Rough figures, taken from calculations and perturbed at random

approximate hybrid DFT (HSE06) predicts that the tellurium-vacancy pair (Te_Sb–V_Sb) in cubic GaSb (remark: Te_Sb–v_Sb can rearrange into a lower defect; v_Sb(-1) can rearrange into a lower defect; v_Sb can rearrange into a lower defect) has a binding energy (positive if they attract) (Te_Sb(+1) + v_Sb(-1) + 2 e⁻ → Te_Sb–v_Sb(-2)) of 0.73 eV.

approximate hybrid DFT (HSE06) gives the magnesium-strontium pair (Mg_Hf–Sr_Hf) in baddeleyite-type HfO2 (remark: Mg_Hf–Sr_Hf(-4) may not be converged) a binding energy (positive if they attract) (Mg_Hf(-2) + Sr_Hf(-2) → Mg_Hf–Sr_Hf(-4)) of -0.01 eV.

approximate hybrid DFT (HSE06) gives the boron-titanium pair (B_Si–Ti_Hf) in zircon-type HfSiO4 (remark: the host may rearrange around B_Si–Ti_Hf(+1)) a binding energy (positive if they attract) (B_Si(+1) + Ti_Hf(0) → B_Si–Ti_Hf(+1)) of -0.41 eV.

approximate hybrid DFT (HSE06) gives Ca on Al's site next to Ti on Al's site in α-Al2O3 [R-3c] a binding energy (positive if they attract) (between neutral defects) of 3.95 eV.

approximate hybrid DFT (HSE06) predicts that the oxygen-oxygen pair (O_i–O_i) in 4H-SiC (remark: O_i–O_i(+2) can rearrange into a lower defect) has a binding energy (positive if they attract) (O_i(+1) + O_i(+1) → O_i–O_i(+2)) of 1.74 eV.

approximate hybrid DFT (HSE06) predicts that F on O's site next to Mg on Al's site in rhombohedral LaAlO3 [R-3c] has a binding energy (positive if they attract) (F_O(+1) + Mg_Al(+1) → F_O–Mg_Al(+2)) of 0.29 eV.

approximate hybrid DFT (HSE06) gives Cl on O's site next to Si on Zr's site in monoclinic ZrO2 [P21/c] (remark: the host may rearrange around Cl_O–Si_Zr(+3)) a binding energy (positive if they attract) (Cl_O(+2) + Si_Zr(+1) → Cl_O–Si_Zr(+3)) of 1.63 eV.

approximate hybrid DFT (HSE06) gives the oxygen-tin pair (O_C–Sn_C) in cubic C [Fd-3m] a binding energy (positive if they attract) (O_C(+2) + Sn_C(0) → O_C–Sn_C(+2)) of 2.95 eV.